# Learned estimates of DFT results for known or invented materials (not simulated directly)

[ML-DFT (r2SCAN)] YIn2CoS6 (R3): hole mass (in the ab plane) = 2.24 m_e
[ML-r2SCAN+rVV10] Y2Bi4Se9 (P-3c1): hole mass (in the ab plane) = 0.51 m_e
[ML-DFT (r2SCAN)] Sr2MoSeO8 (I4_1/a): hole mass (in the ab plane) = 5.2 m_e
[ML-DFT (r2SCAN)] Cs2CuPdF6 (I4/mmm): hole mass (in the ab plane) = 2.93 m_e
[ML-r2SCAN+rVV10] Sr8P5Cl (I-4): hole mass (in the ab plane) = 0.86 m_e
[ML-r2SCAN+rVV10] Cs3Fr5H8 (R-3m): hole mass (in the ab plane) = 0.70 m_e
[ML-r2SCAN+U] AlInF6 (P-31c): hole mass (in the ab plane) = 12.6 m_e
[ML-r2SCAN+U] Ba2CrNbO6 (P6_3/mmc): hole mass (in the ab plane) = 5.7 m_e
[ML-r2SCAN+rVV10] RaSrTe2 (R-3m): hole mass (in the ab plane) = 0.75 m_e
[ML-DFT (r2SCAN)] Fr2NaGa3F12 (R-3m): hole mass (in the ab plane) = 16.8 m_e
[ML-DFT (r2SCAN)] BeB12H12 (R-3): hole mass (in the ab plane) = 6.5 m_e
[ML-r2SCAN+rVV10] Cs3Cd2I2Cl5 (I4/mmm): hole mass (in the ab plane) = 1.49 m_e
[ML-DFT (r2SCAN)] Ce(CS3)2 (I4_1/amd): hole mass (in the ab plane) = 2.04 m_e
[ML-DFT (r2SCAN)] Na10O3Cl4 (I4/mmm): hole mass (in the ab plane) = 3.5 m_e
[ML-r2SCAN+rVV10] KAgSn2Cl6 (I4_1/a): hole mass (in the ab plane) = 3.06 m_e
[ML-r2SCAN+rVV10] NaLiZrBr6 (P-31c): hole mass (in the ab plane) = 6.2 m_e